Machine-learning estimates, not calculations

Crystal  Space group  System  Method  Remark  Result
wurtzite GaN  P63mc  S on N's site next to a vacancy of N  surrogate HSE06  shallow levels aren't counted  +1/0 thermodynamic level (from VBM) 2.57 eV
monoclinic Ga2O3  -  gallium atom at an interstitial site beside tungsten at a gallium site  surrogate HSE06  shallow levels aren't counted  transition level above valence band (+3/+1) 3.46 eV